Learned estimates of DFT results for possibly hypothetical materials:

Within ML-r2SCAN+U shifted to the HSE06 gap, MgSrF4 [I4_1md] is found to have a real refractive index (589 nm) of 1.42.
Li2TeO3 [C2/m] was studied in ML-r2SCAN+rVV10 shifted to the HSE06 gap, where its real refractive index (589 nm) equals 1.90.
La3Ga5O12 [Ia-3d] was studied in ML-r2SCAN shifted to the HSE06 gap, where its real refractive index (589 nm) equals 1.96.
Na2CdBr4 [Cmmm] was studied in ML-r2SCAN+rVV10 shifted to the HSE06 gap, where its real refractive index (589 nm) equals 1.82.
KIn(SeO4)2 [C2/m] was studied in ML-r2SCAN shifted to the HSE06 gap, where its real refractive index (589 nm) equals 1.69.
Within ML-r2SCAN shifted to the HSE06 gap, Rb2GeOSe2 [C2/m] is found to have a real refractive index (589 nm) of 1.97.
RbPbLaF6 [Imm2] was studied in ML-r2SCAN+U+rVV10 shifted to the HSE06 gap, where its real refractive index (589 nm) equals 1.65.
LiSrZnBi [F-43m] was studied in ML-r2SCAN shifted to the HSE06 gap + SOC, where its real refractive index (589 nm) equals 3.23.
Fe2Nb2O7 [C2/m] was studied in ML-r2SCAN+U shifted to the HSE06 gap, where its real refractive index (589 nm) equals 2.20.
RbAuC2 [P4/mmm] was studied in ML-r2SCAN shifted to the HSE06 gap, where its real refractive index (589 nm) equals 2.09.
Within ML-r2SCAN shifted to the HSE06 gap, FrUO3Cl [P2_1/m] is found to have a real refractive index (589 nm) of 1.89.
BiTeF [P3m1] was studied in ML-r2SCAN shifted to the HSE06 gap + SOC, where its real refractive index (589 nm) equals 3.96.
Be3Mn4Ge3O12S [P-43n] was studied in ML-r2SCAN+U shifted to the HSE06 gap, where its real refractive index (589 nm) equals 1.79.
Ra2CrNbO6 [Fm-3m] was studied in ML-r2SCAN+U shifted to the HSE06 gap, where its real refractive index (589 nm) equals 2.29.
Cs2ZrS6O21 [P-3] was studied in ML-r2SCAN shifted to the HSE06 gap, where its real refractive index (589 nm) equals 1.58.
AsI3 [R-3] was studied in ML-r2SCAN+rVV10 shifted to the HSE06 gap, where its real refractive index (589 nm) equals 3.10.
Na2Pt(CN)4Br2 [P2_1/c] was studied in ML-r2SCAN shifted to the HSE06 gap, where its real refractive index (589 nm) equals 1.89.
MnIn2OsF6 [Fm-3m] was studied in ML-r2SCAN+U shifted to the HSE06 gap, where its real refractive index (589 nm) equals 2.17.
Within ML-r2SCAN+rVV10 shifted to the HSE06 gap, Rb2Mg2S3 [C2/m] is found to have a real refractive index (589 nm) of 1.95.
Within ML-r2SCAN+rVV10 shifted to the HSE06 gap, CsLuCoSe3 [P2_1] is found to have a real refractive index (589 nm) of 2.54.
C24H20Cd3N10O10 [P-1] was studied in ML-r2SCAN+rVV10 shifted to the HSE06 gap, where its real refractive index (589 nm) equals 1.85.
Within ML-r2SCAN shifted to the HSE06 gap, RbZnIF2 [Cmcm] is found to have a real refractive index (589 nm) of 1.72.
Within ML-r2SCAN shifted to the HSE06 gap, HfAl3CuO7 [P3] is found to have a real refractive index (589 nm) of 1.91.
Within ML-r2SCAN shifted to the HSE06 gap, AcY3Al4O12 [I4cm] is found to have a real refractive index (589 nm) of 1.95.